Surrogate-model predictions

- Hf<sub>5</sub>Te<sub>4</sub>(100)/tantalum(V) nitride (001) interface: ML-r2SCAN+rVV10 (remark: this method failed a lab check: work of separation) ideal work of separation (W<sub>sep</sub>) 1.4 J m⁻²
- VNi<sub>3</sub>(101)/gold(110) interface: ML-r2SCAN+rVV10 ideal work of separation (W<sub>sep</sub>) 4.2 J m⁻²
- Pbam PbZrO3(100) on P21/c NdS2(100): ML-r2SCAN+rVV10 ideal work of separation (W<sub>sep</sub>) 0.9 J m⁻²
- Pm-3m HfRu(110) on P-3m1 CaMg2Bi2(0001): ML-r2SCAN+rVV10 (remark: this method failed a lab check: work of separation) ideal work of separation (W<sub>sep</sub>) 1.8 J m⁻²